According to ML-DFT-r2SCAN, glassy silicon strontium aluminum titanium oxide (Sr/(Si+Sr+Al+Ti) = 0.21, Al/(Si+Sr+Al+Ti) = 0.14, Ti/(Si+Sr+Al+Ti) = 0.14) (remark: a learned potential made the glass) has a static dielectric constant of 7.9.
According to ML-DFT-r2SCAN, K₂GaBSe₄ [I4̄] (remark: without LO-TO splitting) has a highest zone-center phonon frequency of 551 cm-1.
According to ML-r²SCAN with HSE06 band edges, the Mg_{Zn} defect in ZnInAlO₄ [Cmcm] (defect formation energy minimized over growth conditions) (remark: further charges may be stable) has a formation energy with Fermi level in mid gap of 0.20 eV.
At the ML-DFT-r2SCAN level, the (101) surface of Cu2InSi4 [I4/mmm] shows a work function of 4.46 eV.
According to ML-r²SCAN+rVV10, Pb(111) on KBr(110) (rock salt structure) (remark: this method failed a lab check) has a work of separation of 0.26 J/m².
At the ML-r²SCAN+rVV10 level, the 1L PdSe₂/Sn(100) interface shows a unrelaxed work of separation of 0.55 J/m².
At the ML-DFT-r2SCAN level, SrSc₂Cu₂ [I4/mmm] shows a bulk modulus of 49.9 GPa.
At the ML-r²SCAN+rVV10 with HSE06 band edges level, monolayer PdSe2 on TiN(100) (remark: this method failed a lab check) shows an electron barrier of 0.66 eV.
According to ML-DFT-r2SCAN, a dilute Zn solute in tin [Fd3̄m] has a heat of solution from its element of 0.50 eV.
At the ML-DFT-r2SCAN level, SnCF₈ (101̄0) [P31m] shows a surface energy of 0.07 J/m2.
At the ML-r²SCAN+rVV10 level, a film of BaNb₂O₆(010) on Ba₂TiO₄(101̄) (remark: this method failed a lab check) shows a work of separation of 1.39 J/m².
At the ML-DFT-HSE06 level, CsSi₂SnRh₃F₂ [P1] shows an estimated band gap of 0.00 eV.
According to ML-r²SCAN+rVV10, BiNiTe (201) [P2₁3] has a surface energy of 0.77 J/m2.
According to ML-r²SCAN with HSE06 band edges, the interface between V₃Sn and GaN(0001) (remark: this method failed a lab check) has an electron barrier of 0.46 eV.
According to ML-RPBE, Ti₁₂Re₄OsRh₇ (112̄0) [P3m1] has an adsorption energy of H by RPBE of -0.93 eV.
According to ML-DFT-r2SCAN, Cs₄Ag₂AsP [Amm2] has a shear modulus of 7.8 GPa.